Estimated by a model fitted to DFT

At the estimated HSE06 level, the nearest-neighbour configuration of Ca occupying one Zr site and a single Cl interstitial in monoclinic ZrO2 shows a neutral binding energy of 2.06 eV.
According to estimated HSE06, As substituting for Si next to a Mn atom at an interstitial site in hafnon, HfSiO4 has a binding energy in the neutral charge state of 2.11 eV.
According to ML-HSE06, the Mo_Ga-Cl_i complex in zinc-blende GaSb has an association energy for Mo_Ga(0) + Cl_i(+1) → Mo_Ga–Cl_i(+1) of 0.42 eV.
According to ML-HSE06, the nearest-neighbour configuration of one Cu atom in place of a host Mo atom and W occupying one Mo site in molybdenite (MoS2) [P63/mmc] has an equilibrium binding energy at the conduction band's bottom of -0.15 eV.
At the ML-predicted HSE06 level, Re at a site normally held by B and an extra F atom between lattice sites on neighbouring sites in h-BN [P63/mmc] shows a binding energy in the neutral charge state of 4.61 eV.
According to estimated HSE06, a complex of Ca on the Ti site and Mn replacing a Ti atom in rutile TiO2 has a binding energy of the -2 complex of 0.09 eV.
At the ML-HSE06 level, Sr at a site normally held by In next to Na occupying one In site in bixbyite In2O3 [Ia-3] shows a binding energy of the complex formed via Na_In(0) + Sr_In(-1) → Na_In–Sr_In(-1) of 0.82 eV.
At the ML-predicted HSE06 level, a Cu_Y substitution paired with the O vacancy in cubic Y2O3 shows a binding energy (positive if they attract) (Fermi level at mid-gap) of 2.46 eV.
At the surrogate HSE06 level, the 1NN complex of a single Si atom replacing Zn with a single Re atom replacing Zn in wurtzite ZnO shows a binding energy with pair and constituents neutral of -0.98 eV.
According to ML-predicted HSE06, substitutional Zn on the Sn site directly beside substitutional F on the O site in litharge-type SnO has a Fermi-level-dependent binding energy at the valence band's top of 0.18 eV.
At the estimated HSE06 level, one Sb atom in place of a host Si atom paired with N occupying one C site at nearest-neighbour distance in 4H-SiC shows a binding energy of the pair in charge state +2 of -0.71 eV.
At the ML-estimated HSE06 level, Al on Si's site next to Te on N's site in β-Si3N4 shows a pair binding energy (Al_Si(-1) + Te_N(-1) → Al_Si–Te_N(-2)) of -0.21 eV.
At the ML-estimated HSE06 level, substitutional Mg on the Si site next to Se occupying one O site in α-quartz SiO2 shows a neutral-state association energy of 4.14 eV.
At the ML-estimated HSE06 level, the Mn interstitial with B substituting for Ga as its nearest neighbour in wurtzite GaN [P63mc] shows a complex binding energy for total charge +1 of 1.37 eV.
According to surrogate HSE06, Ti on W's site next to interstitial Cu in 2H-WSe2 has a Fermi-level-dependent binding energy at the conduction band's bottom of 0.81 eV.
At the ML-predicted HSE06 level, I in place of one As atom next to Mg in place of one Ga atom in zinc-blende GaAs shows an association energy for I_As(+2) + Mg_Ga(-1) → I_As–Mg_Ga(+1) of 0.92 eV.
At the estimated HSE06 level, the Ta-on-Hf substitution adjacent to Ti on the Hf sublattice in baddeleyite-type HfO2 shows a pair binding energy (Ta_Hf(0) + Ti_Hf(-1) → Ta_Hf–Ti_Hf(-1)) of 0.12 eV.
According to ML-predicted HSE06, Au on Si's site next to interstitial N in Si-I has a fixed-charge binding energy for Au_Si(0) + N_i(0) → Au_Si–N_i(0) of 1.46 eV.
According to ML-predicted HSE06, an extra Fe atom between lattice sites paired with substitutional Zn on the Sc site at nearest-neighbour distance in bixbyite Sc2O3 has a charge-conserving binding energy for Zn_Sc(-1) + Fe_i(0) → Zn_Sc–Fe_i(-1) of 0.6 eV.
At the ML-predicted HSE06 level, a S atom occupying a N site next to an extra, interstitial Co atom in sinoite (Si2N2O) shows a binding energy (positive if they attract) (S_N(+1) + Co_i(+2) → S_N–Co_i(+3)) of -1.72 eV.
According to surrogate HSE06, substitutional Fe on the Ga sublattice next to substitutional W on the In sublattice in crystalline InGaZnO4, with Ga and Zn ordered in rows has a charge-conserving binding energy for Fe_Ga(0) + W_In(+3) → Fe_Ga–W_In(+3) of -0.01 eV.
According to ML-estimated HSE06, substitutional indium on the aluminum sublattice next to a silicon atom occupying an aluminum site in wurtzite AlN has an energy gain upon In_Al(0) + Si_Al(+1) → In_Al–Si_Al(+1) of 0.07 eV.
At the ML-estimated HSE06 level, a complex of one Br atom in place of a host C atom and a single Li interstitial at nearest-neighbour separation in diamond shows a fixed-charge binding energy for Br_C(0) + Li_i(+1) → Br_C–Li_i(+1) of 1.76 eV.
According to ML-predicted HSE06, a complex of an In atom occupying a Ga site and substitutional La on the Ga sublattice in β-Ga2O3 has an equilibrium binding energy at the conduction band's bottom of -0.01 eV.
At the ML-predicted HSE06 level, interstitial H next to interstitial Li in MgO [Fm-3m] shows a charge-conserving binding energy for H_i(-1) + Li_i(+1) → H_i–Li_i(0) of 0.89 eV.
At the estimated HSE06 level, Hf substituting for Al paired with the K-on-Al substitution at nearest-neighbour distance in theta-Al2O3 [C2/m] shows a complex binding energy with E_F at the conduction band's bottom of -0.22 eV.
At the surrogate HSE06 level, a complex of a C_La substitution and a Co atom at an interstitial site in hexagonal La2O3 shows a binding energy (positive if they attract) (between neutral defects) of 2.63 eV.
According to ML-predicted HSE06, In substituting for Ga paired with Mo at a site normally held by Ga at nearest-neighbour distance in cubic GaP has a binding energy evaluated at the valence band's top of 0.02 eV.
At the surrogate HSE06 level, a F atom at an interstitial site beside Ca replacing a Ge atom in alpha-quartz GeO2 [P3121] shows an equilibrium binding energy at the conduction band's bottom of -0.63 eV.
At the ML-predicted HSE level, a vanadium interstitial defect next to a vacant arsenic site in cubic AsB shows a complex binding energy (> 0 is attractive) for Va$_\text{As}^{0}$ + vanadium$_\text{i}^{1+}$ ⇌ (Va$_\text{As}$-vanadium$_\text{i}$)$^{1+}$ of 2.08 eV.
According to ML-HSE06, the As_Zr-C_i pair in zircon, ZrSiO4 has an energy gain upon As_Zr(+1) + C_i(0) → As_Zr–C_i(+1) of 2.31 eV.
At the estimated HSE06 level, a complex of Al on the Hf site and substitutional Re on the Zr sublattice in HfZrO4 [Pc] (an ordered alloy) shows a pair binding energy (Al_Hf(-1) + Re_Zr(-4) → Al_Hf–Re_Zr(-5)) of -0.27 eV.